Estimated by a model fitted to DFT

With ML-HSE06, we obtain for a C-on-Ti substitution next to a F interstitial defect in rutile (TiO₂) a pairing energy (positive = bound) for C_Ti⁰ + Fᵢ⁰ → (C_Ti–Fᵢ)⁰ of 0.69 eV.
Calculations on a Sn-on-In substitution next to a native In interstitial in bixbyite In₂O₃ (space group Ia3̄) with ML-predicted HSE06 (remark: shallow levels aren't counted) yield an ε(4+/2+) − Ev of 2.02 eV.
With estimated r²SCAN, we obtain for interstitial Bi (Biᵢ) diffusion in 4H-SiC (1- charge state) a migration barrier of 1.85 eV.
Calculations on interstitial Cd (Cdᵢ) diffusion in monoclinic HfO₂ (neutral charge state) with ML-predicted r²SCAN yield a migration barrier of 2.17 eV.
With estimated HSE06, we obtain for a Mo-on-Al substitution next to a Zr-on-Al substitution in sapphire (Al₂O₃) a pairing energy (positive = bound) for Mo_Al²⁻ + Zr_Al⁻ → (Mo_Al–Zr_Al)³⁻ of 1.32 eV.
With surrogate HSE06, we obtain for an As-on-O substitution next to a Mo-on-Ga substitution in beta-Ga₂O₃ (space group C2/m) (remark: shallow levels aren't counted) an ε(6+/5+) − Ev of 0.68 eV.
With ML-predicted HSE06, we obtain for Y on Ga's site next to interstitial Be in wurtzite GaN (space group P63mc) a pairing energy (positive = bound) for Fermi level in the middle of the gap of 0.37 eV.
With surrogate HSE06, we obtain for S on O's site next to interstitial C in α-quartz SiO2 (space group P3221) a pairing energy (positive = bound) for Fermi level at the valence band maximum of -0.34 eV.
With estimated HSE06, we obtain for C on N's site next to Fe on Al's site in wurtzite AlN (space group P63mc) a pairing energy (positive = bound) for Fermi level in the middle of the gap of 0.36 eV.
With surrogate HSE06, we obtain for Si on As's site next to interstitial Be in zinc-blende GaAs (space group F-43m) a pairing energy (positive = bound) for Si_As⁻ + Beᵢ²⁺ → (Si_As–Beᵢ)⁺ of 0.95 eV.
With ML-estimated HSE06, we obtain for vacancy-mediated Se diffusion on the O sublattice in hexagonal La₂O₃ (2- charge state) a migration barrier of 3.04 eV.
Calculations on interstitial Pt (Ptᵢ) diffusion in zinc-blende CdTe (neutral charge state) with estimated r²SCAN yield a migration barrier of 0.68 eV.
With estimated HSE06, we obtain for a Fe-on-Sc substitution next to a Ge-on-Sc substitution in C-type Sc₂O₃ a pairing energy (positive = bound) for Fe_Sc⁰ + Ge_Sc⁺ → (Fe_Sc–Ge_Sc)⁺ of 0.15 eV.
Calculations on Ru migration by the interstitial mechanism in Ge (space group Fd-3m) (diamond-cubic, charge 0) with surrogate r²SCAN yield a migration barrier of 0.67 eV.
Calculations on a F interstitial defect next to a native O interstitial in monoclinic ZrO₂ with ML-predicted HSE06 (remark: shallow levels aren't counted) yield an ε(+/-) − Ev of 1.48 eV.
With estimated HSE06, we obtain for Pd at a substitutional site next to a Li interstitial defect in diamond cubic Si (space group Fd3̄m) (remark: shallow levels aren't counted) an ε(0/-) − Ev of 0.92 eV.
Calculations on a N-on-O substitution next to a Te-on-O substitution in α-SnO with ML-HSE06 yield a pairing energy (positive = bound) for neutral defects of 0.4 eV.
With ML-estimated r²SCAN, we obtain for interstitial Fe (Feᵢ) diffusion in rutile GeO₂ (1+ charge state) a migration barrier of 0.38 eV.
With ML-HSE06, we obtain for Sc migration by the interstitial mechanism in C (space group Fd-3m) (diamond-cubic, charge +3) a migration barrier of 2.4 eV.
With estimated HSE06, we obtain for a Ta-on-Ga substitution next to a Cl interstitial defect in zinc-blende GaP (space group F4̄3m) (remark: shallow levels aren't counted) an ε(+/0) − Ev of 1.17 eV.